Machine-learning estimates for possibly hypothetical materials (not calculations):

crystal  symmetry  method  γ_surf [J m⁻²]
(11-20)-oriented LuMg2S6Sb surface  R3  ML-r2SCAN meta-GGA  0.60
(3-2-11)-oriented Bi2Ge7Pd12 surface  P-3  ML-r2SCAN meta-GGA  0.97